crystal  symmetry  theory  work function [eV]
Ba2LaO15RuTa4 (1 1 0)  P4/mbm  ML-r2SCAN meta-GGA  3.0
Cu2IrNi (1 0 4)  P4mm  ML-r2SCAN meta-GGA  5.1
SiV3 (0 2 3)  Cmcm  ML-r2SCAN meta-GGA  4.2
Au5Mg4Sc (1 1 2)  P4/mmm  ML-r2SCAN meta-GGA  3.9